Estimates, from a fitted model

# ML-estimated band gap [electron-volts]; ML-estimated ΔH_f [eV/atom]; ML-estimated room-temperature thermal conductivity [W/(m K)]
La$_3$(AlO$_3$)Se$_3$, 2.20 -2.9 2.08
KHoSe$_2$, 3.17 -2.0 2.80
Lu$_2$MnCuO$_6$, 1.38 -2.7 2.47
C$_{18}$H$_{42}$Sb$_2$I$_9$N$_3$, 2.11 -0.11 1.52
BaNb$_2$Bi$_2$O$_9$, 3.39 -2.4 1.30
Pd$_{0.95}$Eu$_{0.05}$TeBrCl, 1.16 -0.52 0.93
OsAsO$_5$, 1.15 -1.2 7.4
Kr$_{0.9}$Rh$_{0.1}$, 7.83 -0.47 2.44
Sr$_{0.09}$Ba$_{0.91}$Se$_{0.9}$, 3.41 -2.3 2.96
AgPbSe$_3$Sb, 0.76 -0.31 0.353
Ba$_{0.9}$Ca$_{0.1}$HfN$_2$, 2.15 -1.5 3.37
Ba$_{0.7}$Cs$_{0.3}$Fe$_2$Se$_3$ (Cmcm), 0.41 -1.0 1.49
NaMg$_{0.75}$Be$_{0.25}$H$_3$, 4.71 -0.26 3.37
HgCr$_{1.8}$Co$_{0.2}$Se$_4$, 0.69 -0.57 1.40
B$_2$Tc$_2$S$_7$, 1.40 -0.58 7.5
YbAgTe$_2$, 0.87 -1.0 0.80
CaHfSe$_3$, 1.55 -1.8 1.31
Cu$_{1.44}$Sr$_{0.48}$O$_{0.78}$N$_{0.3}$, 1.64 -1.0 1.63
NaSmP$_2$S$_{4.8}$Se$_{1.2}$, 2.41 -1.1 0.93
ReSO, 1.26 -1.0 18.8
K$_2$(N$_3$)I, 4.63 -0.56 1.41
Zn2SnGeP4 (I-4), 1.82 -0.29 11.1
Au$_6$Nb$_2$RbSSe$_8$, 1.55 -0.43 0.446
Cs3Sc4BiSe6O21, 4.10 -2.0 1.14
Co$_{0.2}$Cd$_{0.8}$O, 2.01 -1.3 4.44
Li$_{2.7}$Cu$_{0.3}$Se$_2$, 1.69 -1.1 1.56
AgBi(PTe$_3$)$_2$, 0.70 -0.08 0.95
La$_{0.4}$Ce$_{0.6}$MoO$_4$, 1.78 -2.9 2.51
Sc$_{0.85}$Ga$_{0.15}$F$_3$, 9.09 -4.1 5.6
BrMnTe, 1.73 -0.72 1.32
Cs$_5$BiP$_{3.92}$Ge$_{0.08}$Se$_{12}$, 1.77 -0.75 0.444
KGaS$_3$, 2.81 -1.0 1.39